Machine-learning estimates, not calculations

4H-carborundum in No. 186, complex of a vanadium substitutional on Si and a Be substitutional on Si; ML-estimated HSE06; binding energy (positive if they attract) (Be_Si(-1) + vanadium_Si(+1) → Be_Si–vanadium_Si(0)): 0.72 eV
rhombohedral perovskite lanthanum aluminum oxide, (Ga_O–Cl_O) defect complex; ML-predicted HSE06 (remark: shallow levels aren't counted); transition level above valence band (+6/+4): 1.83 eV
β-trisilicon tetranitride, (Ca_Si–C_N) defect complex; ML-predicted HSE06 (remark: shallow levels aren't counted); transition level above valence band (-1/-2): 3.09 eV
θ-Al2O3 in C2/m, N on O's site next to Se on O's site; ML-estimated HSE06 (remark: shallow levels aren't counted); transition level above valence band (+3/+2): 0.69 eV
GeO₂ (germanium oxide) in No. 136, diffusion of interstitial As, rutile, q = -1; ML-estimated r2SCAN; migration barrier: 1.07 eV
Si₂N₂O (disilicon dinitride oxide) in No. 36, (Ca_Si–C_N) defect complex; ML-estimated HSE06; binding energy (positive if they attract) (C_N(-1) + Ca_Si(-2) → C_N–Ca_Si(-3)): -1.91 eV
wurtzite gallium(III) nitride in No. 186, (Nᵢ–Hf_Ga) defect complex; ML-predicted HSE06 (remark: shallow levels aren't counted); transition level above valence band (+2/+1): 0.93 eV
baddeleyite-type hafnium dioxide, (Naᵢ–Beᵢ) defect complex; surrogate HSE06; binding energy (positive if they attract) (Be_i(+2) + Na_i(+1) → Be_i–Na_i(+3)): -0.26 eV
TiN (titanium mononitride) in No. 225, vacancy-assisted diffusion of substitutional Pd on N sites, rock-salt; ML-predicted r2SCAN; migration barrier: 3.37 eV
ZnS (zinc(II) sulfide) in No. 216, diffusion of interstitial Pd, zinc-blende, q = 0; estimated HSE06; migration barrier: 0.52 eV
antiferrodistortive strontium titanium oxide, (P_Ti–P_O) defect complex; ML-predicted HSE06; binding energy (positive if they attract) (P_O(+3) + P_Ti(+1) → P_O–P_Ti(+4)): 1.22 eV
BeO (beryllia) in No. 186, diffusion of interstitial B, wurtzite, q = +1; estimated r2SCAN; migration barrier: 1.2 eV
β-gallia in No. 12, (Si_O–Ag_Ga) defect complex; surrogate HSE06; binding energy (positive if they attract) (Ag_Ga(+1) + Si_O(+4) → Ag_Ga–Si_O(+5)): 4.99 eV
monoclinic zirconium oxide, (Ga_O–Al_Zr) defect complex; ML-predicted HSE06; binding energy (positive if they attract) (Fermi level at the conduction band's bottom): 0.48 eV
hexagonal boron nitride, (Naᵢ–Sc_B) defect complex; estimated HSE06 (remark: shallow levels aren't counted); transition level above valence band (0/-1): 4.98 eV
zircon (ZrSiO₄), (La_Zr–As_O) defect complex; ML-HSE06 (remark: shallow levels aren't counted); transition level above valence band (+2/+1): 2.11 eV
hafnon (hafnium orthosilicate), (V_O–In_Si) defect complex; ML-predicted HSE06 (remark: shallow levels aren't counted); transition level above valence band (+1/-1): 3.68 eV
hexagonal lanthanum(III) oxide, (Cuᵢ–Y_La) defect complex; ML-predicted HSE06 (remark: shallow levels aren't counted); transition level above valence band (+1/-1): 4.53 eV
2H-molybdenum(IV) sulfide in No. 194, (O_S–Mg_Mo) defect complex; ML-HSE06; binding energy (positive if they attract) (Mg_Mo(-2) + O_S(0) → Mg_Mo–O_S(-2)): 0.63 eV
c-indium sesquioxide, (Beᵢ–C_O) defect complex; ML-predicted HSE06 (remark: shallow levels aren't counted); transition level above valence band (+6/+4): 1.51 eV
germanium-I, (Cuᵢ–Sb_Ge) defect complex; ML-predicted HSE06; binding energy (positive if they attract) (between neutral defects): -0.11 eV
ordered Hf₀.₅Zr₀.₅O₂ in No. 7, (Ti_Hf–S_O) defect complex, atomically ordered alloy; ML-predicted HSE06; binding energy (positive if they attract) (S_O(+2) + Ti_Hf(0) → S_O–Ti_Hf(+2)): 0.99 eV
wurtzite ZnO in P63mc, Be on Zn's site next to interstitial Co; ML-HSE06; binding energy (positive if they attract) (between neutral defects): 0.37 eV
CaF₂ (calcium difluoride) in No. 225, vacancy-assisted diffusion of substitutional Zr on Ca sites, fluorite-type, q = -2; ML-estimated r2SCAN; migration barrier: 2.43 eV
2H-WS2 in P63/mmc, Ti on W's site next to interstitial Cl; estimated HSE06; binding energy (positive if they attract) (Ti_W(-1) + Cl_i(+1) → Ti_W–Cl_i(0)): 1.28 eV
zincblende Si₀.₅Ge₀.₅, (O_Si–Li_Ge) defect complex, atomically ordered alloy; ML-HSE06 (remark: shallow levels aren't counted); transition level above valence band (0/-1): 0.71 eV
InP (indium(III) phosphide) in No. 216, diffusion of interstitial Au, zinc-blende, q = +1; ML-estimated HSE06; migration barrier: 0.62 eV
zinc-blende GaAs in F-43m, Sn on Ga's site next to interstitial Li; estimated HSE06; binding energy (positive if they attract) (between neutral defects): -0.05 eV
TiO2 in I41/amd, Bi migration by the interstitial mechanism, anatase, charge +5; surrogate r2SCAN; migration barrier: 2.05 eV
YF3 in Pnma, Te migration by the vacancy mechanism, orthorhombic, on F's site, paired with a vacancy of F, charge 0; surrogate HSE06; migration barrier: 1.49 eV
c-boron monoarsenide, (Hᵢ–Fᵢ) defect complex; ML-HSE06 (remark: shallow levels aren't counted); transition level above valence band (0/-1): 1.54 eV
Si (elemental silicon) in No. 227, vacancy-assisted diffusion of substitutional Sc on Si sites, diamond-cubic, q = +1; ML-predicted r2SCAN; migration barrier: 2.09 eV